Machine-learning estimates, not calculations

ordered Hf<sub>0.5</sub>Zr<sub>0.5</sub>O<sub>2</sub> in Pc, In replacing Zr neighboring Si replacing Hf, ordered alloy
functional: ML-estimated DFT-HSE06
remark: shallow levels aren't counted
E<sub>CBM</sub> - E(+2/+1): 5.13 eV

fluorite CaF<sub>2</sub>, P replacing Ca neighboring a Cr interstitial defect
functional: ML-predicted DFT-HSE06
remark: shallow levels aren't counted
E<sub>CBM</sub> - E(-2/-3): 1.3 eV